{"compound": "junction between Al₀.₁₈₇₅Ga₀.₈₁₂₅As₀.₂₅P₀.₇₅ and AlₓGa₁₋ₓAs (x = 0.375), coherently strained to (001)-oriented GaAs", "method": "ML-HSE06 + spin-orbit coupling", "remark": "this method failed a lab check", "conduction band step from Al₀.₁₈₇₅Ga₀.₈₁₂₅As₀.₂₅P₀.₇₅ to Al₀.₃₇₅Ga₀.₆₂₅As [eV]": 0.2}
{"compound": "CaFe2O4-type strontium yttrium oxide", "system": "Sr interstitial, in the growth that favours it most", "method": "ML-r2SCAN with HSE06 band edges", "remark": "further charges may be stable", "energy of defect formation with the Fermi level at the gap centre [eV]": 3.3}
{"compound": "monoclinic Sc₆GeSi₂S₃", "space_group": "C2/m", "method": "ML-DFT (r2SCAN)", "Drude plasma energy ħΩ_p [eV]": 2.8}
{"compound": "trigonal TiSe₂(0001) on a B1 MgO(100) substrate", "method": "ML-r2SCAN+rVV10", "remark": "this method failed a lab check", "work per unit area to separate the interface into two free surfaces [J m-2]": 0.4}
{"compound": "C4H7OTiTlBr", "space_group": "P-1", "method": "ML-r2SCAN+rVV10", "effective mass (holes) [mₑ]": 10}
{"compound": "Ca3Pt2Zn4", "space_group": "Pmmn", "method": "ML-DFT (r2SCAN)", "shear modulus μ [GPa]": 23}
{"compound": "La36Mn2Fe10Co5Sn", "space_group": "Immm", "method": "ML-DFT (r2SCAN)", "Drude plasma energy ħΩ_p [eV]": 1.5}
{"compound": "tetragonal SnNaBaRbSe₄ (110)", "space_group": "I4̄", "method": "ML-DFT (r2SCAN)", "γ_surf [J m-2]": 0.4}
{"compound": "orthorhombic Co₂Mn₃Dy", "space_group": "Cmmm", "method": "ML-DFT (r2SCAN)", "remark": "4f levels left out", "predicted band gap E_g [eV]": 0.0}
{"compound": "orthorhombic Sc₄Se₃SBr₄", "space_group": "Cmm2", "method": "ML-r2SCAN+D4", "bulk modulus B_0 [GPa]": 25}
{"compound": "monoclinic HfSc₂SrP₄", "space_group": "P2/m", "method": "ML-DFT (r2SCAN)", "bulk modulus B_0 [GPa]": 91}
{"compound": "junction between KTaₓSb₁₋ₓO₃ (x = 0.5) and PbHfₓTi₁₋ₓO₃ (x = 0.5), coherently strained to (001)-oriented LaScO₃", "method": "an ML model of a dielectric-dependent hybrid + spin-orbit coupling", "remark": "this method failed a lab check", "conduction band step from KTa₀.₅Sb₀.₅O₃ to PbHf₀.₅Ti₀.₅O₃ [eV]": -0.2}
{"compound": "a-As₁₉Te₃₆Se₄₅ (at.%)", "method": "ML-r2SCAN+rVV10", "remark": "a learned potential made the glass", "E_form [eV atom⁻¹]": 0.1}
{"compound": "Sr2Ru2BP2", "space_group": "C2/m", "method": "ML-DFT (r2SCAN)", "Drude plasma energy ħΩ_p [eV]": 3.3}
{"compound": "monoclinic ZrHfI₈ (111̄)", "space_group": "P2/c", "method": "ML-DFT (r2SCAN)", "ionisation energy [eV]": 6.5}
{"compound": "junction between KNbO₃ and LaScₓLu₁₋ₓO₃ (x = 0.5), coherently strained to (001)-oriented SrSn₀.₅Ti₀.₅O₃", "method": "an ML model of a dielectric-dependent hybrid + spin-orbit coupling", "remark": "this method failed a lab check", "valence band step from LaSc₀.₅Lu₀.₅O₃ to KNbO₃ [eV]": -0.3}
{"compound": "tetragonal AuIn₄ScLa₁₈", "space_group": "P4/mmm", "method": "ML-DFT (r2SCAN)", "bulk modulus B_0 [GPa]": 35}
{"compound": "orthorhombic HfSi (hafnium monosilicide)", "space_group": "Pnma", "system": "(211) slab", "method": "ML-DFT (PBEsol)", "work function Φ [eV]": 4.0}
{"compound": "HgCd4Ga2Se8", "space_group": "P2", "method": "ML-r2SCAN and r2SCAN+rVV10", "low-frequency dielectric constant": 11}
{"compound": "TaO₁.₅₂N₀.₆₅/Ge gate stack", "method": "ML-r2SCAN with hybrid band edges", "remark": "a learned potential made the glass; this method failed a lab check", "conduction band step from Ge to Ta₁O₁.₅₂N₀.₆₅ [eV]": 1.1}
{"compound": "amorphous O85Y15 oxynitride with 23% N", "method": "ML-r2SCAN with HSE06's shift", "remark": "a learned potential made the glass; this method failed a lab check", "predicted Tauc bandgap E_g [eV]": 4.3}
{"compound": "F in Pd at 450 K", "method": "ML-DFT (r2SCAN)", "segregation free energy at grain boundaries (ΔF_seg) [eV]": -0.7}
{"compound": "BeCo on GaSb(110)", "method": "ML-r2SCAN with HSE06 band edges", "remark": "this method failed a lab check", "barrier height Φ_Bn [eV]": 0.3}
{"compound": "tetragonal Al₈CuY₂", "space_group": "P4/mmm", "method": "ML-DFT (r2SCAN)", "predicted band gap E_g [eV]": 0.0}
{"compound": "BaZnSi3", "space_group": "Pnma", "system": "(100) surface", "method": "ML-DFT (r2SCAN)", "work function Φ [eV]": 3.5}
{"compound": "largely disordered Tl3Mg on amorphous Al2O3 with 2 O/nm² between them", "method": "ML-DFT (r2SCAN)", "remark": "a learned potential made the glass; this method failed a lab check", "effective work function of the metal on the dielectric [eV]": 4.2}
{"compound": "hexagonal Hf₂S(0001) on a D019 Ti₃Al(0001) substrate", "method": "ML-r2SCAN+rVV10", "remark": "this method failed a lab check", "work per unit area to separate the interface into two free surfaces [J m-2]": 4.2}
{"compound": "Sb(0001) coating on RhSi(001)", "method": "ML-r2SCAN+rVV10", "remark": "this method failed a lab check", "reversible work per unit area to separate the interface into two free surfaces [J m-2]": 1.0}
{"compound": "Cr₃Si on Ga₂AsSb(001)", "method": "ML-DFT (r2SCAN)", "energy per unit interface area [J m-2]": 2.0}
{"compound": "amorphous Ga35Sb30Sn20Al15 oxide", "method": "ML-DFT (r2SCAN)", "remark": "a learned potential made the glass", "static relative permittivity ε_r": 13}
{"compound": "Cd3ZnSnWO9", "space_group": "P3m1", "method": "ML-hybrid DFT (HSE06)", "remark": "without LO-TO splitting", "highest Γ-point phonon frequency [1/cm]": 821}
{"compound": "S in Cu at 400 K", "method": "ML-DFT (r2SCAN)", "segregation free energy at grain boundaries (ΔF_seg) [eV]": -1.0}